Output of a DFT surrogate for possibly hypothetical materials (not calculations):

ML-r²SCAN+rVV10 with HSE06 band edges run on P6/mmm YSi2(10-10) on Pbca PdS2(001) (remark: this method failed a lab check) finished: electron barrier = 0.3 eV
ML-r²SCAN+rVV10 with HSE06 band edges run on ZnAl₂O₄(100) on top of cubic GeTe(100) finished: valence offset (film less substrate) = -4.3 eV
ML-r²SCAN+rVV10 with HSE06 band edges run on TiAl(001)/BPO₄(100) contact (remark: this method failed a lab check) finished: electron barrier = 3.4 eV
ML-r²SCAN+rVV10 run on monolayer SnSe2 on As(01-12) finished: unrelaxed work of separation = 0.4 J/m²
ML-r²SCAN with HSE06 band edges run on AcOF (R3̄m), V_{F} center, in the growth that favours it most (remark: further charges may be stable) finished: formation energy with Fermi level in mid gap = -1.1 eV
ML-DFT (r2SCAN) run on ZrPd₃ on top of InAlP₂(001) finished: interface energy = 0.9 J/m²
ML-DFT (r2SCAN) run on MnGa₃(011) (P1̄) finished: surface energy = 0.8 J/m2
ML-r²SCAN with HSE06's shift run on amorphous La63Si14Mo11Ta12 oxide (remark: a learned potential made the glass; this method failed a lab check) finished: predicted Tauc gap = 4.4 eV